orthorhombic ScSi(010)/cubic ScAuSn(110) interface / ML-r2SCAN+rVV10 (remark: this method failed a lab check) / ideal work of separation (W_sep): 1.88 J m⁻²
tetragonal tricalcium silicate (Ca3SiO5) (#87) / ML-HSE06 / predicted bandgap: 5.49 eV
2L-CuTe2Cl / ML-r2SCAN+rVV10 (remark: this method failed a lab check) / work of adhesion (Wad): 0.329 J m⁻²
Si-ended W5Si3(110)/CoAl(110) interface / ML-r2SCAN+rVV10 (remark: this method failed a lab check) / separation work: 3.46 J m⁻²